Surrogate-model predictions

formula	symmetry	system	theory	result
WSe2	P63/mmc	interstitial I atoms carrying total charge -1, bulk 2H	estimated r2SCAN	migration enthalpy 1.2 eV
Si3N4	P63/m	migration of interstitial chromium, β-phase, charge +3	surrogate HSE06	rate-limiting migration barrier 0.48 eV
Y2O3	Ia-3	interstitial N atom in the +3 charge state, bixbyite	ML-HSE06	migration barrier 1.17 eV
In2O3	Ia-3	vacancy-mediated As_O (V_O partner) in charge state -1, bixbyite	estimated HSE06	migration barrier 2.99 eV
wurtzite ZnO	-	H interstitial with charge -1	ML-estimated HSE06	activation energy for migration 1.12 eV
GaP	F-43m	Sb interstitial [0], zinc-blende	ML-HSE06	diffusion barrier 0.74 eV
BAs	F-43m	vacancy-mediated Ge diffusion, zinc-blende, on B's site, paired with a vacancy of B, charge +2	surrogate r2SCAN	migration energy 4.31 eV
rhombohedral LiTaO3	-	Te interstitial carrying total charge 0	ML-estimated r2SCAN	long-range migration barrier 0.88 eV
TiO2	-	Ca_Ti–V_Ti complex [-6], rutile	ML-predicted HSE06	rate-limiting migration barrier 1.86 eV
ZnS	F-43m	Se migration by the interstitial mechanism, zinc-blende, charge 0	ML-estimated r2SCAN	migration enthalpy 0.73 eV
germanium	-	Mn_Ge–V_Ge pair [+1]	ML-r2SCAN	migration barrier 1.01 eV
HfO2	P21/c	Se_O bound to a nearest-neighbour O vacancy in charge state 0, monoclinic	ML-predicted r2SCAN	migration barrier 3.18 eV
rhombohedral YOF	-	Pd_int with charge 0	estimated r2SCAN	hopping barrier for long-range diffusion 1.24 eV
3C-SiC	-	Hf interstitial in charge state 0	surrogate r2SCAN	diffusion barrier 1.65 eV
Y3Al5O12	-	-1 state of As(i), garnet	surrogate HSE06	migration enthalpy 0.96 eV
CdTe	F-43m	substitutional Sn on the Cd sublattice diffusing with a Cd vacancy with charge -2, zinc-blende	ML-estimated r2SCAN	migration energy 1.35 eV
fluorite-type CoSi2	-	I_Si with a neighbouring V_Si	surrogate r2SCAN	hopping barrier for long-range diffusion 2.11 eV
BN	-	interstitially diffusing Pt in charge state +2, hexagonal	estimated r2SCAN	migration barrier 0.5 eV
GaAs	F-43m	0 state of interstitial Pd, zinc-blende	surrogate r2SCAN	rate-limiting migration barrier 0.3 eV
ZrSiO4	I41/amd	mobile interstitial Al carrying total charge +1, zircon-type	ML-r2SCAN	energy barrier for diffusion (excluding formation) 1.2 eV
monoclinic ZrO2	-	vacancy-assisted C on O sites (with V_O), q = +2	ML-predicted HSE06	migration barrier 2.29 eV
Ga2O3	C2/m	+3 state of W in interstitial configuration, β-phase	ML-r2SCAN	activation energy for migration 1.53 eV
Si	Fd-3m	vanadium migration by the vacancy mechanism, diamond-cubic, on Si's site, paired with a vacancy of Si, charge -1	ML-predicted HSE06	migration barrier 1.84 eV
Sc2O3	Ia-3	vacancy-mediated Cl diffusion, bixbyite, on O's site, paired with a vacancy of O, charge +3	estimated r2SCAN	activation energy for migration 1.84 eV
tetragonal SrTiO3	-	P on O moving with a neighbouring V_O in charge state +1	estimated HSE06	long-range migration barrier 1.3 eV
MgO	Fm-3m	N in interstitial configuration carrying total charge +3, rock-salt	ML-estimated r2SCAN	migration barrier 1.27 eV
C	-	Ti_C + V_C complex in the +1 charge state, diamond-cubic	ML-predicted HSE06	long-range migration barrier 7.32 eV
YF3	Pnma	interstitially diffusing W with charge +3, orthorhombic	estimated r2SCAN	energy barrier for diffusion (excluding formation) 2.03 eV
AlAs	F-43m	vacancy-assisted Ag on Al sites (with V_Al) in charge state -5, zinc-blende	estimated HSE06	long-range migration barrier 1.88 eV
ZnSe	F-43m	interstitially diffusing Ta with charge +1, zinc-blende	ML-predicted r2SCAN	energy barrier for diffusion (excluding formation) 1.15 eV
Al	Fm-3m	Al-site Ti with an adjacent Al vacancy, fcc	ML-estimated r2SCAN	activation energy for migration 1.58 eV
SiGe	F-43m	Nb_i in charge state 0, ordered zinc-blende	estimated r2SCAN	energy barrier for diffusion (excluding formation) 2.07 eV